A fitted model's guesses for materials that may not exist (not first-principles results)

Within ML-r2SCAN+rVV10, P-3m1 ZrSe2(0001) on Fm-3m Au(111) (remark: this method failed a lab check) is found to have a work of separation W_sep of 0.75 J m-2. Within ML-r2SCAN, ZnCaCl4 (I41/a) is found to have a direction-averaged phonon thermal conductivity of the isotopically pure crystal at room temperature from the Boltzmann transport equation with r2SCAN of 1.20 W/m-K. A (101) slab of Er2Si2SnO9 (P-1) was studied in ML-r2SCAN (remark: 4f levels left out), where its E_vac − E_VBM equals 6.94 eV. Within ML-r2SCAN, a (101) slab of gadolinium scandate (P21/c) is found to have an E_vac − E_VBM of 5.72 eV. Within ML-r2SCAN, calcium titanate (Pnma) is found to have a static εr of 138. Within ML-r2SCAN+rVV10, amorphous HfBON (30.7 at.% Hf, 9.2 at.% B, 30.1 at.% O and 30.1 at.% N) (remark: a learned potential made the glass) is found to have an E-modulus of 152 GPa. MnCoSrN2 (P42/mmc) was studied in ML-r2SCAN, where its ρ(300 K) equals 36.8 micro-ohm cm. Within ML-r2SCAN, crystalline Ta3TiN4 on top of SiO2 (remark: a learned potential made the glass) is found to have a work of separation with slabs frozen at the interface geometry of 0.43 J m-2.